Neural-network predictions for materials that may not exist.

ML-r²SCAN gives Ti5Ge3/InGaAs2(110) an interfacial energy γ of 0.53 J/m^2.